# A fitted model's guesses for materials that may not exist (not first-principles results)

Q: What does ML-r²SCAN+rVV10 give for melt-quenched amorphous Hf0.43Ge0.36Li0.21O1.69 (remark: a learned potential made the glass)?
A: The mass density is 6.48 g/cc.

Task: estimate the ML-DFT (r2SCAN) result for amorphous Fe50B33Ta17 (remark: a learned potential made the glass).
Answer: mass density 9.73 g/cc

Task: estimate the ML-r²SCAN+rVV10 result for amorphous Pd75Ti15La10 oxide (remark: a learned potential made the glass).
Answer: mass density 5.83 g/cc

Task: estimate the ML-r²SCAN+rVV10 result for melt-quenched amorphous hafnium bismuth aluminum oxynitride (Bi/(Hf+Bi+Al) = 0.27, Al/(Hf+Bi+Al) = 0.26, N/(N+O) = 0.32) (remark: a learned potential made the glass).
Answer: mass density 8.17 g/cc

Task: estimate the ML-r²SCAN+rVV10 result for melt-quenched amorphous silicon magnesium oxynitride (Mg/(Si+Mg) = 0.34, N/(N+O) = 0.2) (remark: a learned potential made the glass).
Answer: mass density 2.73 g/cc

Task: estimate the ML-r²SCAN+rVV10 result for amorphous S64Si27Zn9 oxide (remark: a learned potential made the glass).
Answer: mass density 2.78 g/cc

Q: What does ML-r²SCAN+rVV10 give for amorphous Ta39Y38Si23 oxide (remark: a learned potential made the glass)?
A: The mass density is 5.89 g/cc.

Q: What does ML-r²SCAN+rVV10 give for melt-quenched amorphous Ti0.19Ge0.1Te0.34Se0.37 (remark: a learned potential made the glass)?
A: The mass density is 4.85 g/cc.

Task: estimate the ML-r²SCAN+rVV10 result for melt-quenched amorphous Ga0.12Se0.88 (remark: a learned potential made the glass).
Answer: mass density 4.34 g/cc

Q: What does ML-r²SCAN+rVV10 give for melt-quenched amorphous Ta0.36Zr0.35Hf0.15Ti0.14O2.18 (remark: a learned potential made the glass)?
A: The mass density is 6.82 g/cc.

Task: estimate the ML-r²SCAN+rVV10 result for melt-quenched amorphous In0.58Ga0.26Mg0.16O1.42 (remark: a learned potential made the glass).
Answer: mass density 6.03 g/cc

Task: estimate the ML-r²SCAN+rVV10 result for melt-quenched amorphous Ge0.14Si0.34Te0.13Se0.39 (remark: a learned potential made the glass).
Answer: mass density 3.84 g/cc

Q: What does ML-r²SCAN+rVV10 give for amorphous Sb38Ge17Ga14S31 (remark: a learned potential made the glass)?
A: The mass density is 4.85 g/cc.

Q: What does ML-r²SCAN+rVV10 give for melt-quenched amorphous Ti0.67Hf0.27Si0.06O2 (remark: a learned potential made the glass)?
A: The mass density is 5.42 g/cc.

Q: What does ML-r²SCAN+rVV10 give for amorphous Ni93Ge7 oxide (remark: a learned potential made the glass)?
A: The mass density is 5.64 g/cc.

Q: What does ML-r²SCAN+rVV10 give for melt-quenched amorphous Si0.77Zr0.16Al0.07O1.96 (remark: a learned potential made the glass)?
A: The mass density is 2.66 g/cc.